ML estimates for known or invented materials (not simulated directly):

- La2MnPt6B (R-3m, rhombohedral): ML-r2SCAN incompressibility 153 GPa
- BaCaMg4B4O12 (Pnna, orthorhombic): ML-r2SCAN E_form -2.98 eV per atom
- AgZnInSe3 (Cm, monoclinic), Fe-on-Zn substitution: ML-r²SCAN+rVV10 with HSE06 band edges (remark: further charges may be stable) (1+/0) level relative to the valence band maximum 0.31 eV
- Nb21V2MoW6 (P-6m2, hexagonal), (11-21) surface plane: ML-r2SCAN work function 4.06 eV
- GaAsP (P fraction 0.125)/Al0.875Ga0.125As0.5625P0.4375 grown on GaAs(001): ML-HSE06 with spin–orbit coupling (remark: this method failed a lab check) valence band lineup (GaAs0.875P0.125 measured from Al0.875Ga0.125As0.5625P0.4375) 0.62 eV
- tetragonal Si3Ge(112) [diamond structure (110)]/hexagonal InGaO3(11-20) heterojunction: ML-r²SCAN+rVV10 with HSE06 band edges valence band lineup (Si3Ge measured from InGaO3) 3.23 eV
- a-B2O3–TiO2 (81.8 mol% B2O3, 18.2 mol% TiO2): ML-r²SCAN+rVV10 (remark: a learned potential made the glass) formation energy E_f -2.64 eV per atom
- amorphous Ta98Hf2 oxide: ML-r²SCAN+rVV10 (remark: a learned potential made the glass) density ρ 7.53 g cm⁻³